Estimates for ideal, clean interfaces

## Ti(0001) [P63/mmc]/GeF2(101) [P212121] interface
ML-estimated r2SCAN+rVV10 results
remark: this method failed a lab check: work of separation
work of separation per unit area: 3.43 J/m²

## Zn(0001)/LaGaO3(120)
ML-estimated r2SCAN+rVV10 results
remark: this method failed a lab check: a work of adhesion's change between two substrates
interface separation energy: 0.75 J/m²

## LaBi(100) [Fm-3m]/Pt(111) [Fm-3m] interface
ML-estimated r2SCAN+rVV10 results
work of separation per unit area: 2.72 J/m²

## R-3c Ni3C(01-12) on C2/c Pd5B2(100)
ML-estimated r2SCAN+rVV10 results
work of separation per unit area: 3.69 J/m²

## TaSi2(10-10) [P6422]/LaRh2(110) [Fd-3m] interface
ML-estimated r2SCAN+rVV10 results
work of separation per unit area: 4.37 J/m²

## TiTc(100) [Pm-3m]/HfSe3(001) [P21/m] interface
ML-estimated r2SCAN+rVV10 results
remark: this method failed a lab check: work of separation
work of separation per unit area: 2.17 J/m²

## Fm-3m ZrC(100) on I4/mmm VNi3(001)
ML-estimated r2SCAN+rVV10 results
work of separation per unit area: 4.54 J/m²

## CuTe(001) [Pmmn]/Cu3TaSe4(100) [P-43m] interface
ML-estimated r2SCAN+rVV10 results
remark: this method failed a lab check: work of separation
work of separation per unit area: 0.49 J/m²